Predictions of a model fitted to DFT for known or invented materials (not simulated directly).

MoMg$_2$ in #71 by ML-r2SCAN -> bulk modulus 81 GPa
LaCuSb$_2$ in #139, (1 1 2) surface plane by ML-PBEsol -> work function 3.95 eV
La$_5$Si$_3$/BeTe(001) interface by ML-r2SCAN -> interface energy -1.10 J/m²
Pa$_2$H$_8$O in #2 by ML-r²SCAN+rVV10 -> mean electron effective mass 3.3 electron masses
RhSn/InGaP$_2$(001) interface by ML-r²SCAN with HSE06 band edges (remark: this method failed a lab check) -> electron barrier 0.91 eV
film of NbRu(101) on InGaP$_2$(100) [zincblende (110)] by ML-r²SCAN+rVV10 with HSE06 band edges (remark: this method failed a lab check) -> electron barrier 0.66 eV
Au$_5$Zn$_4$In in #123 by ML-r2SCAN -> plasma frequency 8.13 eV
amorphous Ge-S-Se (34 at.% S and 26 at.% Se, balance Ge) by an ML model of a learned potential -> density 3.69 g/cm³
C$_{15}$H$_{19}$CuN$_3$O$_2$ in #2 by ML-HSE06 -> electronic permittivity 2.85
PdIn4Ga in I41/amd, (210) surface by ML-r2SCAN -> work function 4.18 eV
Sc$_2$Ge$_2$O$_7$ in #12 by ML-r2SCAN -> mean electron effective mass 1.85 electron masses
Te$_3$MoS$_2$O$_{18}$ in #147 by ML-r²SCAN+rVV10 -> mean electron effective mass 1.57 electron masses